Estimates, from a fitted model

Columns: ML-estimated average volume per atom [Å³]; ML-estimated heat of formation [eV/atom]; ML-estimated thermal conductivity [W/(cm K)]; ML-estimated Debye temperature Θ_D [K]; ML-estimated Vickers hardness [GPa]
Sm3Si13Rh4, 16.37, -0.68, 0.121, 436, 8.9
Cd8Pd5 intermetallic, 18.34, -0.40, 0.89, 227, 2.83
ZrNb2 intermetallic, 19.80, -0.05, 0.162, 201, 3.01
ZnSi2S2(OF)6, 12.85, -2.3, 0.0201, 355, 3.79
YbCd2Ru, 20.1, -0.24, 0.224, 199, 2.18
Cd3H14Se3N2O16, 10.72, -0.9, 0.0088, 282, 1.36
samarium nickel phosphide (Sm2Ni12P7), 12.78, -0.8, 0.0446, 419, 8.3
barium silver fluoride (BaAgF5), 15.83, -2.5, 0.0129, 213, 1.83
NaLaCaTeSe6, 27.3, -1.2, 0.0071, 205, 1.76
mercury cadmium telluride (Hg0.01Cd0.99Te), 33.2, -0.50, 0.0362, 159, 0.60
Ba2Cu2S2OF2, 18.04, -2.2, 0.0121, 273, 2.88
Rb3NaTe4H2O13, 15.16, -1.4, 0.0098, 287, 3.27
Re2K10S4C2O, 27.6, -0.9, 0.0103, 193, 1.27
SmGeAu, 21.2, -0.8, 0.0213, 261, 3.37
NaBiCl4O12, 14.95, -0.38, 0.0105, 240, 1.48
SnFe2Mo intermetallic, 14.16, 0.02, 0.106, 352, 6.1
AlCu6Ge3BiS12, 19.80, -0.52, 0.0106, 295, 3.35
Nd6Ge4O17, 14.00, -3.1, 0.0275, 394, 6.6
MnSbBrO2, 18.79, -1.5, 0.0154, 225, 1.93
yttrium zinc germanide (Y2Zn6Ge3) (P-62m, No. 189), 18.05, -0.46, 0.0329, 356, 4.54
Re2SnC10Br2O10, 19.11, -0.64, 0.0329, 190, 3.08
GdSbO4, 13.14, -2.7, 0.057, 407, 6.8
F6OsSr, 13.45, -2.7, 0.0141, 275, 3.03
Tl4Ag intermetallic, 26.4, 0.01, 0.303, 91.6, 0.377